ML-r²SCAN predicts that the Co-Ni compound CoNi5 [No. 38] has a d(log moment)/d(log volume) of 0.6.
ML-r²SCAN gives the V-Mo-Rh compound V2MoRh3 [No. 123] a d(log moment)/d(log volume) of 7.6.
ML-r²SCAN gives the Cr-Ni-Pd compound Cr2Ni3Pd3 [No. 47] a d(log moment)/d(log volume) of 0.9.
ML-r2SCAN+U gives SrFeMnSnO6 [No. 1] a d(log moment)/d(log volume) of 0.2.
ML-r²SCAN predicts that the Zr-Ir-Fe compound Zr4IrFe3 [No. 123] has a d(log moment)/d(log volume) of 2.8.
ML-r²SCAN gives the barium copper gold germanide Ba2CuAu3Ge4 [No. 12] a d(log moment)/d(log volume) of 1.0.
ML-r²SCAN predicts that the Ir-Ti-Zn compound IrTiZn2 [No. 123] has a d(log moment)/d(log volume) of 2.3.
ML-r²SCAN predicts that Sc3Mn3Fe2NiGe9 [No. 69] has a d(log moment)/d(log volume) of 1.5.